Neural-network predictions for real and hypothetical materials

Ba6Y3Ga12Cu6Pt13 (P-4m2, No. 115) | ML-r²SCAN (remark: probably metallic, and in good metals electrons carry most of the heat) | κ_min: 0.488 W/(m·K)
Np2GaGe2 (P4/mbm, No. 127) | ML-r²SCAN | ε″ (interband, 0.5 eV): 45.2
amorphous Si36Y27Li24Sr13 oxide | ML-r2SCAN+rVV10 (remark: a learned potential made the glass) | mean coordination of the cations: 5.09
ZrCoGa5 (P4/mmm) | ML-r²SCAN | visible light transmission (VLT) through a 10 nm film: 22.0 %
AgZnSb (Aem2) | ML-r²SCAN | volume-specific absorption cross-section σ_abs/V of a small sphere in H₂O (400–700 nm): 7.69 μm²/μm³
Cs2Ag2TiSe4 (C222) | ML-r2SCAN+rVV10 shifted to the HSE06 gap | nc(589 nm): 2.54
Ti6Al5Ru (P42/nmc) | ML-r²SCAN | D(EF): 0.70 per eV per atom
La21Y7Ta4 (P-62m, No. 189) | ML-r²SCAN | percentage of solar radiation absorbed by an opaque slab: 33.9 %
Ba7Pd(GaO3)6 (R-3, No. 148), at 300 K | ML-r²SCAN | volumetric specific heat at constant volume: 2.12 MJ/(m³ K)
Y2In3Ga5 (Ibam, No. 72) | ML-r²SCAN | best-axis ρλ: 18.2 ×10⁻¹⁶ Ω m²
Ca4Pd3Sb8 (P-4m2, No. 115) | ML-r2SCAN+rVV10 | volume-specific absorption cross-section σ_abs/V of a small sphere in H₂O (700–1350 nm): 3.72 μm²/μm³
TbMg3Al3Ge2Pd (I-4m2) | ML-r²SCAN | ε″ (interband, 3 eV): 21.5
Se6H14I2O2Si (P-1, No. 2) | ML-r2SCAN+rVV10 shifted to the HSE06 gap | theoretical maximum power conversion efficiency of a 0.5 μm thick solar cell from direct absorption: 3.2 %
C7F11O15S2Sc3 (P-1, No. 2) | ML-r2SCAN + SOC | spin-splitting coefficient αCB: 0.0000 eV Å
KHV2O6 (C2/c, No. 15), at 300 K | ML-r²SCAN | median heat-carrier lifetime: 1.33 ps
NbZn (P213, No. 198) | ML-r²SCAN | ε″ (interband, 0.75 eV): 56